Machine-learning estimates, not calculations

When Zr substituting for Y next to a Cu interstitial in bixbyite Y2O3 is calculated with ML-estimated HSE06, the binding energy (positive if they attract) (Zr_Y(-1) + Cu_i(-1) → Zr_Y–Cu_i(-2)) is 0.29 eV.
We ran estimated HSE06 on Co at an interstitial site adjacent to Sr on the Hf sublattice in polar orthorhombic HfO2 and found that its charge-conserving binding energy for Sr_Hf(-2) + Co_i(0) → Sr_Hf–Co_i(-2) is 0.44 eV.
When the 1NN complex of the N_P substitutional defect with one Ga atom in place of a host In atom in zinc-blende InP is calculated with estimated HSE06, the binding energy (attraction positive) for Ga_In(0) + N_P(0) → Ga_In–N_P(0) is -0.11 eV.
When a nearest-neighbor pair of a Fe_i interstitial and substitutional Cl on the O sublattice in monoclinic ZrO2 is calculated with ML-estimated HSE06, the binding energy (positive if they attract) (Cl_O(+1) + Fe_i(+2) → Cl_O–Fe_i(+3)) is -0.14 eV.
We ran ML-predicted HSE06 on one Na atom in an interstitial position directly beside the Mn_Ga substitutional defect in wurtzite GaN (P63mc) and found that its binding energy at E_F = the valence band's top is -0.66 eV.
We ran ML-HSE06 on the H_i defect and a single P atom replacing N side by side in cubic BN and found that its binding energy when E_F lies at the conduction band's bottom is 0.39 eV.
We ran ML-predicted HSE06 on a nearest-neighbor pair of a missing Ca atom and O replacing a F atom in α-CaF2 and found that its complex binding energy with E_F at mid-gap is -0.22 eV.
We ran ML-HSE06 on a nearest-neighbor pair of a missing O atom and a Cu atom occupying an Al site in α-Al2O3 and found that its binding energy (positive if they attract) (Cu_Al(-2) + v_O(0) → Cu_Al–v_O(-2)) is 1.31 eV.
We ran ML-HSE06 on Sn on the Si site beside Sb in place of one Hf atom in HfSiO4 (I41/amd) and found that its binding energy for Sb_Hf(+1) + Sn_Si(0) → Sb_Hf–Sn_Si(+1) is 0.17 eV.
We ran ML-HSE06 on a complex of the N-on-As substitution and a vacancy on the As sublattice at nearest-neighbour separation in cubic AlAs and found that its binding energy (positive if they attract) (Fermi level at mid-gap) is 0.23 eV.
We ran ML-HSE06 on the first-neighbour pair formed by N at a site normally held by As and interstitial F in zinc-blende GaAs (F-43m) and found that its binding energy (positive if they attract) (between neutral defects) is 0.49 eV.
When the 1NN complex of a single Zr atom replacing Al with the Cd-on-Al substitution in wurtzite AlN is calculated with ML-HSE06, the binding energy (positive if they attract) (Cd_Al(-1) + Zr_Al(0) → Cd_Al–Zr_Al(-1)) is 0.2 eV.
We ran ML-predicted HSE06 on a defect pair of vanadium in an interstitial position and Ga-site Zn in β-Ga2O3 and found that its binding energy (positive if they attract) (between neutral defects) is 3.72 eV.
We ran estimated HSE06 on a nearest-neighbor pair of a S_Si substitution and a N_C substitution in 4H-SiC and found that its pair binding energy at total charge -1 is 1.7 eV.
When the Mg_C-Na_i pair in diamond is calculated with ML-HSE06, the binding energy (positive if they attract) (Mg_C(-1) + Na_i(+1) → Mg_C–Na_i(0)) is 2.76 eV.
When a nearest-neighbor pair of interstitial H and interstitial Fe in bixbyite In2O3 (Ia-3) is calculated with surrogate HSE06, the binding energy (positive if they attract) (Fe_i(0) + H_i(+1) → Fe_i–H_i(+1)) is 0.28 eV.